These calculated values have been blurred a little, so none is exact.

Evaluating the (0/-) level relative to the valence band maximum for the titanium–zinc complex (TiAl–ZnAl) in alpha-alumina with approximate HSE06 gives about 4.64 eV.
For Pm-3m Sr3BiN(110) on I41/amd TiO2(101), the ΔEv (Sr3BiN relative to TiO2) at the approximate r²SCAN+rVV10 with HSE06 band edges level of theory is about 3.74 eV.
The value we adopt for the approximate HSE06+SOC ΔEc (In0.625Al0.1875Ga0.1875P relative to GaAs) of GaAs/In0.625Al0.1875Ga0.1875P on Al0.75Ga0.25As(001) is 0.14 eV.
As for the hydrogen–hydrogen complex (H(i)–H(i)) in Si2N2O (disilicon dinitride oxide) (Cmc2_1, orthorhombic) (remark: the host may rearrange around H_i–H_i(-2)), the (0/2-) level relative to the valence band maximum with approximate r²SCAN comes out at 4.70 eV.
The approximate HSE06+SOC number for the electron SBH shift of Se for Si in the film (site 14, with 5 Ti and 3 Si as neighbours) at a contact of amorphous Ti0.50Si0.50 on Si, wide sample 5 is about 0.03 eV.
The approximate HSE06 number for the Eb (neutral defects, positive means attraction) of the vacancy–hydrogen complex (V(O)–H(i)) in beta-gallium oxide (C2/m, monoclinic) (remark: the atom fills the vacancy) is about 0.7 eV.
Q: What is the approximate r²SCAN+rVV10 ideal work of separation (W_sep) for the Rh2P(110)/AlN(11-20) interface (remark: this method failed a lab check: work of separation)? A: about 1.66 J m⁻².
Result for a Σ3 (110) twist grain boundary in Cu (second configuration) with S at interstitial site 3 and a vacancy at the tight site, approximate r²SCAN (VASP, on a learned potential's structure, grain ang: 13, mesh ang: 42, relaxed ang: 8) level, segregation energy per defect: -1.2 eV.
What does approximate HSE06 give for the Eb (neutral defects, positive means attraction) of the boron–magnesium complex (BSi–MgSi) in 4H-silicon carbide (remark: B_Si–Mg_Si can rearrange into a lower defect)? about 0.3 eV.
Within the approximate HSE06 approximation, the segregation energy from bulk Si0.5Ge0.5 for thallium substituted for germanium or silicon at the interface of Si0.5Ge0.5 grown on Si(111) (1.95×10¹⁴ atoms/cm²) (remark: the alloy is an ordered stand-in) takes the value about 0.01 eV.
For Ca on Ga's site next to P on N's site in wurtzite GaN (P63mc) (remark: Ca_Ga–P_N can rearrange into a lower defect), we find the approximate r²SCAN metastable (2+/+) level relative to the valence band maximum to be about -0.9 eV.
For the calcium–calcium complex (CaLa–CaLa) in rhombohedral lanthanum aluminate (R-3c, rhombohedral), the approximate HSE06 (0/-) level's depth below the conduction band minimum is 5.37 eV.
According to approximate r²SCAN, the three-dimensional diffusion barrier (upper limit) for vacancy-mediated nitrogen diffusion on the oxygen sublattice in β-gallium oxide (singly positive) equals about 3.16 eV.
